Approximate values: calculated results with some random noise added.

According to approximate PBE0, the binding energy E_b (energy released on pairing) for F_O[+] + Mg_In[−] -> (F_O–Mg_In)[0] for a substitutional fluorine impurity at the oxygen site complexed with a substitutional magnesium impurity at the indium site in bixbyite In2O3 (Ia-3) equals about 0.4 eV.
The approximate HSE06 + spin-orbit coupling result for the ΔE_c (Si0.375Ge0.625 relative to Si0.03125Ge0.96875) of the Si1−xGex (x = 0.96875)/Si1−xGex (x = 0.625) interface, strained to Si0.03125Ge0.96875 (001) is about -0.05 eV.
When the RuAl(110)/BaO(001) interface is treated with approximate r²SCAN+rVV10 with HSE06 band edges, the electron injection barrier is about 1.34 eV.
When the Ge/Si(110) heterostructure with an interfacial Ge or Si atom replaced by Tl (1.59 × 10¹⁴ atoms per square centimeter) is treated with approximate HSE06, the relative energy when substituting for Ge in the first Ge atomic layer (main interface site = 0) is about -0.01 eV.
Approximate HSE06 + spin-orbit coupling | the Si1−xSnx (x = 0.0625)/Si1−xGex (x = 0.1875) interface, strained to Si (001) | ΔE_v (Si0.9375Sn0.0625 relative to Si0.8125Ge0.1875) | 0.01 eV
The approximate HSE06 number for the (+/0) level relative to the valence band maximum of a vacant gallium site complexed with the fluorine interstitial in wurtzite GaN (remark: v_Ga–F_i(0) can rearrange into a lower defect; v_Ga–F_i can rearrange into a lower defect) is 1.3 eV.
Density functional theory with approximate HSE06 puts the (+/0) level relative to the valence band maximum for a substitutional lithium impurity at the zinc site complexed with a zinc-on-gallium antisite in InGaZnO4 (P2/m, compositionally ordered alloy) at 0.80 eV.
The approximate r2SCAN data give the activation energy for diffusion for the zirconium–vacancy pair moving on the molybdenum sublattice in bcc Mo as 4.1 eV.
[approximate r2SCAN] The (+/0) level relative to the valence band maximum for La on Hf's site next to Ta on Hf's site in HfO2 (Pca21) is about 0.02 eV.
Q: What is the approximate r²SCAN+rVV10 with HSE06 band edges ΔE_v (BiTeI relative to In2Se3-up) for the 2D heterostructure In2Se3-up/BiTeI (remark: this method failed a lab check: barrier for holes)? A: about 0.89 eV.
